Estimates for ideal, clean interfaces

Fm-3m Ac(110) on P41212 SiO2(100) | surrogate r2SCAN+rVV10 (remark: this method failed a lab check: work of separation) | work of separation: 2.92 J m⁻²
hexagonal Ru(10-10)/bcc K(100) | surrogate r2SCAN+rVV10 | work of separation: 1.42 J m⁻²
cubic MgPd(111)/trigonal Co2AlSi2(0001) | surrogate r2SCAN+rVV10 | work of separation: 2.98 J m⁻²
cubic LaCd(111)/tetragonal CoSn2(100) | surrogate r2SCAN+rVV10 | work of separation: 2.59 J m⁻²
P63/mmc Tl(10-10) on Cmcm HfSi2(010) | surrogate r2SCAN+rVV10 | work of separation: 1.79 J m⁻²
trigonal TiSe2(0001)/rhombohedral Al2O3(01-12) | surrogate r2SCAN+rVV10 (remark: this method failed a lab check: work of separation) | work of separation: 0.36 J m⁻²
P3121 Te(10-10) on Fd-3m Gd2Sn2O7(110) | surrogate r2SCAN+rVV10 | work of separation: 0.31 J m⁻²
orthorhombic Cu2GeTe3(121)/orthorhombic PtF4(010) | surrogate r2SCAN+rVV10 (remark: this method failed a lab check: work of separation) | work of separation: 1.7 J m⁻²